Properties predicted by machine learning for real and hypothetical materials

| Formula | Symmetry | System | Theory | Migration barrier [eV] |
|---|---|---|---|---|
| PbPa2O6 | P-3m1, No. 164 | O vacancy hopping, ion charge: 2, path: the easiest | ML-HSE06 on a learned potential's paths | 0.6 |